Machine-learning estimates, not calculations

orthorhombic PdF4(100) covered by cubic ScPd3(111)
functional: estimated r²SCAN+rVV10
remark: this method failed a lab check: work of separation
separation work: 4.17 J/m^2

cubic CdS(111)B covered by hexagonal CdSe(10-10)
functional: estimated r²SCAN+rVV10
separation work: 0.72 J/m^2

cubic Ge(111) covered by orthorhombic CsS(010)
functional: estimated r²SCAN+rVV10
separation work: 0.62 J/m^2

Al(111) on a PtCoO2(01−12) substrate
functional: estimated r²SCAN+rVV10
remark: this method has passed no lab check, and failed one on pairs that react
ideal work of separation (W_sep): 2.72 J/m^2